Neural-network predictions for known or invented materials (not first-principles results).

We ran ML-r²SCAN+rVV10 on the Sr$_{2}$Si(100) (Pnma)/Mo$_{3}$Si(100) (Pm$\bar{3}$n) interface (remark: this method failed a lab check) and found that its work of separation W$_{sep}$ is 2.19 J m-2.
When a neutral O vacancy in TlBa$_{2}$TaO$_{6}$ (Fm$\bar{3}$m) (O-rich conditions) is calculated with ML-HSE, the defect formation enthalpy ΔH$_{f}$ is 2.72 eV.
When TaNiSe$_{3}$ (2L) is calculated with ML-r²SCAN+rVV10 (remark: this method failed a lab check), the ideal work of separation is 0.339 J m-2.
When an YSi$_{2}$(001) (I4$_{1}$/amd)/Ba$_{2}$ZrO$_{4}$(001) (I4/mmm) stack, coincidence cell 2 is calculated with ML-r²SCAN+rVV10 with HSE06 band edges (remark: this method failed a lab check), the barrier height Φ$_{Bn}$ is 0.92 eV.
We ran ML-r²SCAN on glassy Hf$_{15.1}$Si$_{11.2}$Zr$_{3.9}$Ta$_{2.6}$O$_{67.1}$ (remark: a learned potential made the glass) and found that its static relative permittivity is 12.3.
We ran ML-r²SCAN+U on UO$_{2}$(SeO$_{4}$) (P$\bar{1}$) and found that its shear modulus of elasticity is 17.5 GPa.
We ran ML-r²SCAN+rVV10 on a (101)-oriented KHgInAs$_{2}$ surface (Pnma) and found that its valence band maximum below the vacuum level is 3.71 eV.
When a Fe atom occupying a Ca lattice site in Mg$_{2}$Ca$_{3}$O$_{8}$ (C2/m) is calculated with an ML model of the study of a defect (r²SCAN, against HSE06's band edges) (remark: further charges may be stable), the ΔH$_{f}$ of the defect at E$_{F}$ = E$_{VBM}$ + E$_{g}$/2 in its most favorable growth limit is 1.82 eV.
We ran ML-r²SCAN on FrRbCO3 (Cmce) and found that its electron effective mass m* is 0.50 m0.
We ran ML-HSE06+SOC on the InGaAs (81.25% In)/InAsP (56.25% P) interface on InP(001) (remark: this method failed a lab check) and found that its valence band lineup (In$_{0.8125}$Ga$_{0.1875}$As measured from InAs$_{0.4375}$P$_{0.5625}$) is 0.25 eV.
We ran ML-r²SCAN+U on Sr$_{3}$CaV$_{4}$O$_{12}$ (P2/m) and found that its electron effective mass m* is 1.03 m0.
We ran ML-r²SCAN on Rh and Ga on each other's sites in SrRh$_{2}$GaSn (P4/nmm) (charge: 0) and found that its formation energy of a close antisite pair is 1.52 eV.
We ran ML-r²SCAN with HSE06 band edges on a H interstitial in Ba$_{2}$ZnO$_{3}$ (C2/c) (in the growth regime where the defect forms most readily) (remark: further charges may be stable) and found that its ΔH$_{f}$ (E$_{F}$ = E$_{VBM}$ + E$_{g}$/2) is 0.88 eV.
When ZrTi$_{3}$Sb$_{2}$As$_{2}$ (P3m1) is calculated with ML-r²SCAN, the formation energy is -0.94 eV atom⁻¹.
We ran ML-r²SCAN+rVV10 on P63/mmc Zr(0001) on C2/m In2Ge2O7(010) (remark: this method failed a lab check) and found that its work of separation W$_{sep}$ is 3.88 J m-2.
When glassy SiTeSe (atomic ratio Si:Te:Se = 20:7:73) is calculated with ML-r²SCAN with HSE06's shift (remark: a learned potential made the glass; this method failed a lab check), the predicted Tauc gap is 1.56 eV.
We ran ML-r²SCAN on La$_{2}$PdRh$_{3}$ (R$\bar{3}$m) and found that its predicted band gap is 0.00 eV.
We ran ML-r²SCAN on a (011)-oriented SrSb$_{3}$ surface (C2/m) and found that its γ$_{surf}$ is 0.42 J m-2.
We ran ML-r²SCAN on ReGaGe (I4mm) and found that its isotopically pure average lattice thermal conductivity at 300 K (r2SCAN, BTE) is 15.4 W/m·K.
When the ML ZrS$_{2}$/Pd(111) interface is calculated with ML-r²SCAN+rVV10, the unrelaxed work of separation W$_{sep}$ is 1.60 J m-2.
We ran ML-GGA-PBEsol on RuIrSi$_{4}$ (P4/mmm) and found that its shear modulus of elasticity is 44.7 GPa.
We ran ML-RPBE on a (101)-oriented ZrSiSe surface (Pnma) and found that its N adsorption energy (RPBE) is -0.32 eV.
When Fd-3m LaNi2(110) on P63/m Si3N4(10-10) is calculated with ML-r²SCAN+rVV10 with HSE06 band edges (remark: this method failed a lab check), the barrier height Φ$_{Bn}$ is 3.35 eV.
When a Cu interstitial in In$_{2}$AsP (P$\bar{4}$m2) (in the growth regime where the defect forms most readily) is calculated with ML-r²SCAN+rVV10 with HSE06 band edges (remark: further charges may be stable), the ΔH$_{f}$ (E$_{F}$ = E$_{VBM}$ + E$_{g}$/2) is 0.90 eV.